Ga solute in hcp Co at 600 K by ML-r2SCAN meta-GGA → free energy change per solute atom on segregation from the bulk to grain boundaries -0.17 eV
N in Al at 550 K by ML-r2SCAN meta-GGA → free energy change per solute atom on segregation from the bulk to grain boundaries -0.36 eV
Cl in Mo at 600 K by ML-r2SCAN meta-GGA → free energy change per solute atom on segregation from the bulk to grain boundaries -2.25 eV
Ti(Bi) alloy at 600 K by ML-r2SCAN meta-GGA → free energy change per solute atom on segregation from the bulk to grain boundaries -0.38 eV
Ir in Al at 450 K by ML-r2SCAN meta-GGA → free energy change per solute atom on segregation from the bulk to grain boundaries -0.63 eV
Te in Al at 700 K by ML-r2SCAN meta-GGA → free energy change per solute atom on segregation from the bulk to grain boundaries -1.08 eV
Ag(Sn) alloy at 450 K by ML-r2SCAN meta-GGA → free energy change per solute atom on segregation from the bulk to grain boundaries -0.16 eV
Al(H) alloy at 400 K by ML-r2SCAN meta-GGA → free energy change per solute atom on segregation from the bulk to grain boundaries -0.23 eV
Cu(S) alloy at 400 K by ML-r2SCAN meta-GGA → free energy change per solute atom on segregation from the bulk to grain boundaries -1.04 eV
Be in hcp Co at 450 K by ML-r2SCAN meta-GGA → free energy change per solute atom on segregation from the bulk to grain boundaries -0.29 eV
Rh(Cd) alloy at 750 K by ML-r2SCAN meta-GGA → free energy change per solute atom on segregation from the bulk to grain boundaries -0.59 eV
Ni(Hf) alloy at 750 K by ML-r2SCAN meta-GGA → free energy change per solute atom on segregation from the bulk to grain boundaries -0.88 eV
Mo(Co) alloy at 850 K by ML-r2SCAN meta-GGA → free energy change per solute atom on segregation from the bulk to grain boundaries -1.02 eV
Rh(P) alloy at 600 K by ML-r2SCAN meta-GGA → free energy change per solute atom on segregation from the bulk to grain boundaries -1.48 eV
Al(H) alloy at 650 K by ML-r2SCAN meta-GGA → free energy change per solute atom on segregation from the bulk to grain boundaries -0.19 eV
Cu(Rh) alloy at 550 K by ML-r2SCAN meta-GGA → free energy change per solute atom on segregation from the bulk to grain boundaries -0.13 eV